Approximate values from a learned model for known or invented materials

Q: What does ML-DFT (r2SCAN) give for tetragonal NiCo2Fe3Si2 (space group P4_2/mcm, no. 132)?
A: The density of states at the Fermi level is 0.414 per eV per atom.

Task: estimate the ML-DFT (r2SCAN) result for monoclinic Cu5Pt2 (space group C2/m, no. 12).
Answer: density of states at the Fermi level 0.328 per eV per atom